# Values estimated by a neural network for real and hypothetical materials (not calculations)

* tetragonal Mg6ZnVO8 (space group P4/mmm, tetragonal): ML-HSE predicted Eg 2.2 eV
* cubic CoBe4Si (space group F-43m, cubic): ML-r²SCAN ħω_p 3.8 eV